ML estimates for known or invented materials (not first-principles results)

ML-r²SCAN+rVV10 with HSE06 band edges gives TiAl(101) deposited on polar orthorhombic hafnia-type HfO$_{2}$(100) an electron barrier of 1.59 eV.

ML-DD-RSH-CAM with spin-orbit coupling gives orthorhombic SrTi(AlO$_{3}$)$_{2}$ (Pbcn, orthorhombic) an estimated band gap of 7.67 eV.

ML-r²SCAN+rVV10 predicts that W$_{0.48}$Hf$_{0.3}$Ba$_{0.15}$Sc$_{0.07}$O$_{2.295}$ glass (remark: a learned potential made the glass) has a formation energy of -2.88 eV/atom.

ML-r²SCAN+rVV10 with HSE06 band edges predicts that Pd(111) on Nb2O5(111) (B-type pentoxide structure) has an electron barrier of 0.99 eV.

ML-r²SCAN+rVV10 gives the Sb$_{4}$Co$_{2}$PdTe$_{12}$ bilayer (remark: this method failed a lab check) a work of separation of 0.442 J/m².

ML-r²SCAN+rVV10 predicts that Pt$_{3}$Sn(111) deposited on ZrSi(210) (remark: this method failed a lab check) has a work of separation of 3.42 J/m².

ML-DFT-r2SCAN gives the (110) triclinic Zr$_{3}$NbTlAgGe surface (P1, triclinic) a work function of 3.97 eV.

ML-BEEF-vdW, on RPBE's structures predicts that the (111) palladium surface has an adsorption energy of H by BEEF-vdW of -0.45 eV.

ML-DFT-r2SCAN gives V$_{3}$Sc on ZrO$_{2}$ (remark: a learned potential made the glass; this method failed a lab check) an effective work function of 3.66 eV.

ML-r²SCAN+rVV10 gives La$_{0.84}$Zr$_{0.16}$O$_{1.58}$ glass (remark: a learned potential made the glass) a formation energy of -3.69 eV/atom.

ML-r²SCAN+U and HSE06 gives orthorhombic cobalt pyrovanadate (Fdd2, orthorhombic) a static dielectric constant of 9.9.

ML-DFT-r2SCAN predicts that amorphous Si74Ti26 oxide (remark: a learned potential made the glass) has a static dielectric constant of 5.65.